Estimates from a network trained on simulations for possibly hypothetical materials.

ML-r2SCAN meta-GGA run on tetragonal tantalum (P42/mnm), (110) face finished: surface energy γ = 2.76 J/m2
ML-r²SCAN+rVV10 run on wadeite-type Rb2SnSi3O9 finished: hole effective mass mp* = 3.6 m_0